# Learned estimates of DFT results for materials that may not exist

With ML-r²SCAN, we obtain for MgV6Zn3O11 in R3m, #160 a ρ of 5.29 g cm⁻³.

Calculations on BaAuAs in P6_3/mmc, #194 with ML-r²SCAN+rVV10 yield a ρ of 8.45 g cm⁻³.

Calculations on Ba2V8Zn6Mo3Ir in Amm2, #38 with ML-r²SCAN yield a ρ of 7.18 g cm⁻³.

With ML-r²SCAN, we obtain for Hf6Ti3Br in Pmm2, #25 a ρ of 10.5 g cm⁻³.

Calculations on Sc6SiI2Te3 in C2/m with ML-r²SCAN yield a ρ of 4.98 g cm⁻³.

Calculations on ZrIr2V in P4/mmm, #123 with ML-r²SCAN yield a ρ of 14.0 g cm⁻³.

Calculations on Sc5La3S8 in R-3m, #166 with ML-r²SCAN yield a ρ of 4.52 g cm⁻³.

With ML-r²SCAN, we obtain for Ca3Ce2TiP6 in C2/m, #12 a ρ of 3.81 g cm⁻³.

Calculations on Li6Ca2Zn2Cr2O13 in P-1, #2 with ML-r²SCAN+U yield a ρ of 3.26 g cm⁻³.

Calculations on ThO4 in P4/mbm, #127 with ML-r²SCAN yield a ρ of 6.99 g cm⁻³.

Calculations on CaPuCdPdO6 in Fm-3m, #225 with ML-r²SCAN yield a ρ of 7.56 g cm⁻³.

Calculations on IrCu2Zn3 in Fddd, #70 with ML-r²SCAN yield a ρ of 11.0 g cm⁻³.